Approximate values from a learned model.

[ML-r²SCAN+rVV10] Cs2Sn3Sb2S10 (P21/c), (21-2) surface: ionisation energy = 5.11 eV
[ML-r2SCAN meta-GGA] monoclinic Al2CoSi (P2_1/m), Al_Co–Co_Al double antisite, charge: 0: antisite pair formation energy (nearby sites) = 1.91 eV
[ML-r²SCAN+rVV10] amorphous Si32H36N14C18 at 2.322 g/cm³ (remark: a learned potential made the glass): formation energy per atom (E_form) = -0.25 eV atom⁻¹
[ML-r2SCAN meta-GGA] orthorhombic NbY2Li2Ge5 (Fmmm): intrinsic resistivity at 300 K = 70 micro-ohm cm
[an ML model of the study of adsorption in HSE06+D4 (starting from r²SCAN's structures)] K2BaAlCu6Au4 (Pmma), (001) surface: CO adsorption energy (HSE06+D4) = -0.53 eV
[ML-r²SCAN+U] Mg2PtO4 (Cmmm): CBM effective mass = 0.95 m_e
[ML-r²SCAN+rVV10] monoclinic HgCuSbSe3 (Cc): mh = 0.91 m_e
[ML-r2SCAN meta-GGA] rhombohedral calcium orthotellurate (R-3), neutral missing Ca atom, at the Ca-rich extreme: energy of formation = 10.48 eV